{"formula": "Bi₄Ta₃IO₁₆", "sg": "P1, #1", "xc": "ML-DFT-r2SCAN", "electron band mass [m_0]": 1.26}
{"formula": "fcc platinum", "case": "dilute Au solute", "xc": "ML-DFT-r2SCAN", "E_sol relative to the pure solute element [eV]": 0.22}
{"formula": "Cs₄KNaGa₂F₁₂", "sg": "R3̄m, #166", "case": "at 300 K", "xc": "ML-DFT-r2SCAN", "lattice thermal conductivity without isotope scattering [W/m·K]": 0.86}
{"formula": "BaInTiNbO₆", "sg": "R3m, #160", "xc": "ML-r²SCAN+rVV10", "estimated VBM–CBM gap [eV]": 1.10}
{"formula": "Cu₃BSe₄", "sg": "I4̄2m, #121", "xc": "ML-DFT-r2SCAN", "estimated VBM–CBM gap [eV]": 0.00}
{"formula": "BaZnAsF", "sg": "P4/nmm, #129", "case": "lanthanum replacing barium (LaBa), in the growth that favours it most", "xc": "ML-r²SCAN with HSE06 band edges", "remark": "further charges may be stable", "formation energy with the Fermi level at midgap [eV]": -0.28}
{"formula": "PZT 20/80", "sg": "Cmm2, #35", "case": "bismuth replacing lead (BiPb)", "xc": "ML-DFT-HSE06", "remark": "further charges may be stable", "trap level E_t − E_v (+/0) [eV]": 3.02}
{"formula": "CuBiINCl", "sg": "P1̄, #2", "xc": "ML-DFT-r2SCAN", "compression modulus [GPa]": 19.0}